# Learned estimates of DFT results for materials that may not exist

amorphous Zn72Sn18Hf10 oxide; ML-r2SCAN+rVV10 (remark: a learned potential made the glass); density 6.41 g/cm³
a-Zr64Ir13Si23; ML-r²SCAN (remark: a learned potential made the glass); density 7.51 g/cm³